crystal & space group & functional & surface energy [J/m2] \\
\hline
Al$_3$SiTe$_2$(01$\bar{1}$8) & No. 160 & ML-r2SCAN+rVV10 & 0.57 \\
HfSc(10$\bar{1}$4) & No. 166 & ML-r2SCAN+D4 & 1.67 \\